{"compound": "Sn7Zn3O10", "space_group": "Pmmm", "method": "ML-DFT-r2SCAN", "bulk elastic modulus [GPa]": 47.3}